Estimates, from a fitted model

For each compound: ML-estimated E_g [electron volts]; ML-estimated bulk modulus [GPa]; ML-estimated Debye θ [K]
Cd0.51Mg0.49Se | 2.80, 52, 210
Br0.02C0.98 | 3.04, 171, 1104
Pb3Ag2Te4 | 0.32, 38.7, 151
WLa3Br3O6 | 3.58, 83, 282
LuIn3Te0.4S5.6 | 1.53, 58, 238
Be1.95Hg0.05TeS | 2.84, 81, 396
Mg2AlTe4Ag | 2.45, 41.9, 190
MnKCs2Cl6 | 2.12, 17.3, 161
BiI0.38Br0.62 | 0.17, 19.1, 107
SrMnSe0.05O2.95 | 2.34, 134, 496
Nd2Se4O15 | 4.73, 54, 301
BaK2O2 | 3.79, 40.1, 274
AlGaGe2O7 | 5.65, 136, 542
KNa0.6Rb0.4Bi8Se13 | 0.62, 34.7, 158
Ag2.52Ba6Si4.48S16 | 3.20, 39.6, 239
Mg2LiGaS4 | 4.19, 55, 363
Sn0.6Si0.4S2 | 2.78, 21.3, 223
LiAsZnS4 | 2.60, 30.3, 275
Y3N4W (P2/c, no. 13) | 0.82, 183, 485
PbS0.95Se0.05 | 0.45, 53, 189
Be8O23Te5 | 4.19, 163, 650
Cs0.25Rb0.75AgP2Se8 | 1.99, 16.8, 152
GdTlZnS3 | 2.58, 40.9, 213
GeAs0.96N0.04 | 0.88, 38.2, 252